{"compound": "intermetallic CrCuPr", "space_group": "I4mm", "method": "ML-DFT (r2SCAN)", "spectral reflectance R(λ) at 550 nm [%]": 53.5}
{"compound": "Ba3Co2O4Cl2", "space_group": "I4/mmm", "method": "ML-hybrid DFT (HSE06)", "normal-incidence reflectance below the band gap": 0.111}
{"compound": "RbI₃O₈", "space_group": "P4̄", "method": "ML-DFT (r2SCAN)", "magnitude of the hydrostatic piezoelectric coefficient dh [pC/N]": 2.14}
{"compound": "intermetallic Mg₁₂Ni₆Y", "space_group": "Im3̄", "method": "ML-DFT (r2SCAN)", "L* value": 83.2}
{"compound": "Sr₂Y₂Bi₂P (strontium yttrium bismuth phosphide)", "space_group": "I4/mmm", "method": "ML-r2SCAN+rVV10", "unscreened free-carrier plasma energy ħω_p [eV]": 2.34}
{"compound": "Ba5Si2O9(O2)", "space_group": "C2/c", "system": "(110) surface", "method": "ML-DFT (r2SCAN)", "direction-averaged surface stress (tensile positive) [N/m]": 0.44}
{"compound": "intermetallic FeNi₂Ir", "space_group": "P4/mmm", "method": "ML-DFT (r2SCAN)", "ρ × λ (best axis) [×10⁻¹⁶ Ω m²]": 8.9}
{"compound": "a-(Ta₂O₅)₀.₅₄₁(Nb₂O₅)₀.₂₂₉(ZrO₂)₀.₁₆₅(Ga₂O₃)₀.₀₆₄", "method": "ML-r2SCAN+rVV10", "remark": "a learned potential made the glass", "mean bond length [angstrom]": 1.972}
{"compound": "Ba₆IrSN₂", "space_group": "Amm2", "method": "ML-r2SCAN+rVV10", "spectral reflectance R(λ) at 450 nm [%]": 30.4}
{"compound": "P21/c Bi2O3(010) on Fm-3m SrS(100)", "method": "ML-r2SCAN+rVV10 with HSE06 band edges", "conduction band offset ΔEc (positive if lower in SrS) [eV]": -0.84}
{"compound": "SrPtGa2", "space_group": "Cmcm", "method": "ML-DFT (r2SCAN)", "unscreened free-carrier plasma energy ħω_p [eV]": 4.61}
{"compound": "FeZn₃Ge₂ (iron zinc germanide)", "space_group": "P6₃/mmc", "method": "ML-DFT (r2SCAN)", "maximum local magnetic moment [Bohr magnetons]": 2.57}